Neither calculated nor measured, every value below is a machine-learned model's estimate of what the named method would find. Some random noise has been added.

With surrogate r2SCAN, the interfacial dopant segregation energy for P on a host lattice site placed at the TiSi2 (C54)-on-Ge(001) interface (remark: an idealized interface) is -1.5 eV.
The best-site segregation energy for an extra Li atom between lattice sites at the boundary between Ge(001) and a film of amorphous HfO2 (remark: an idealized interface; a learned potential made the glass), according to surrogate r2SCAN, is -2.4 eV.
Note on an interface between Ag and Si(110) containing an extra C atom between lattice sites (remark: an idealized interface): interfacial segregation energy (energy at the preferred interface site, taking the semiconductor interior as zero) with surrogate r2SCAN is about -1.6 eV.
Density functional theory with surrogate r2SCAN puts the solute segregation energy (energy with the dopant at its preferred interface site less that with it in the semiconductor) for an interface between Yb3Si5 (AlB2 type with ordered vacancies) and Ge(001) containing Al substituting for Ge (remark: an idealized interface) at about -1.14 eV.
When a substitutional P atom in the interfacial region of CaGe/Ge(001) (remark: an idealized interface) is treated with surrogate r2SCAN, the interfacial segregation energy is -0.98 eV.
For the Bi_Ge substitutional defect at the interface between Mo and Ge(001) (remark: an idealized interface), the surrogate r2SCAN segregation energy (dopant energy at the best interface site minus that inside the semiconductor) is about -1.4 eV.
With the surrogate r2SCAN functional, the segregation energy (dopant energy at the best interface site minus that inside the semiconductor) for the Co interstitial at the junction of Zr and Si(111) (remark: an idealized interface) works out to -2.1 eV.
With the surrogate r2SCAN functional, the dopant segregation energy (best interface site relative to the semiconductor interior, negative if the interface is preferred) for one Hf atom in an interstitial position at an interface site in the HfIr3 (relaxed from COD 1522740)/Si(111) stack (remark: an idealized interface) works out to -3.2 eV.
